This document contains no calculations or measurements, only machine-learned estimates of what each named method would give. Some random noise has been added.

Q: What is the estimated HSE binding energy (positive if they attract) (between neutral defects) for the Ta–F complex (Ta_i–F_i) in 3C-SiC? A: 2.1 eV.
Density functional theory with estimated HSE puts the binding energy for neutral defects (positive = bound) for Na on Ge's site next to interstitial Co in diamond-cubic Ge (Fd-3m) at 2.0 eV.
According to estimated HSE, the association energy for neutral pair from neutral constituents (positive means attraction) for a pair made of C substituting for In and P substituting for O (CIn–PO) in bixbyite In₂O₃ equals 2.57 eV.
At the estimated HSE level, the complex binding energy (positive if bound) for neutral pair from neutral constituents for the S–Cr complex (S_{O}–Cr_{Ge}) in rutile germanium oxide is about 0.67 eV.
Q: What is the estimated r²SCAN segregation energy (final minus initial energy as the dopant leaves the semiconductor interior for the best interface site) for a substitutional Ge atom sitting between the NbB2 (AlB2 type) film and the Si(110) surface (remark: an idealized interface)? A: about -0.1 eV.
For As on Si's site next to Se on Si's site in zinc-blende SiGe (F-43m, an ordered alloy), estimated HSE gives the binding energy (positive if they attract) (between neutral defects) as 0.1 eV.
For a single Fe atom replacing W in the first coordination shell of a vacant Se site in ML WSe2, the pair binding energy (neutral charge states, negative if unbound) expected from estimated HSE is about 1.3 eV.
For a film of Os(0001) on PdCoO2(01-12) with 2.9 atoms/nm² of Cl at the interface (remark: this method has passed no lab check, and failed one on pairs that react), the relaxed separation energy per unit area expected from estimated r²SCAN+rVV10 is about 0.83 J m-2.
The estimated r²SCAN number for the segregation energy (energy change on moving the dopant from inside the semiconductor to its most stable interface site) of an extra Ru atom between lattice sites at the interface that Si(100) forms with Hf5Ga3 (remark: an idealized interface) is -2.87 eV.
The table lists the estimated r²SCAN work of separation (relaxed, with the impurity staying on whichever surface gives the lower energy) for the Au(111)/Ni2Si(210) interface after the addition of Zr at 3/4 monolayer coverage (remark: not checked against measurements) as 3.5 J m-2.
Using estimated r²SCAN, we find that the work of separation after relaxation for W(110) in contact with C-terminated W2C(110) across an interface containing Mg at 3.8 atoms per nm² (remark: not checked against measurements) is 2.6 J m-2.
If estimated HSE is used for interstitial Co adjacent to a N self-interstitial in wurtzite gallium mononitride, the resulting Eb for neutral defects (positive if bound) is about 3.1 eV.
The estimated r²SCAN functional places the best-site segregation energy for the Pd_i defect placed at the Ir (fcc)-on-SiGe(110) interface (remark: an idealized interface) at -2.02 eV.
For the interface between Cu(001) and Ta3N5(110) containing Cl at 0.53 monolayer coverage (remark: not checked against measurements), the work of separation at the estimated r²SCAN level of theory is 0.0 J m-2.
Entry for a substitutional manganese dopant next to a substitutional molybdenum dopant in α-Ge: estimated HSE E_bind (neutral defects, positive means attraction) = about 2.1 eV.
At the estimated HSE level, the E_bind for neutral pair from neutral constituents (> 0 is attractive) for the Ag–Sn complex (AgGe–SnGe) in diamond-cubic Ge is 0.7 eV.
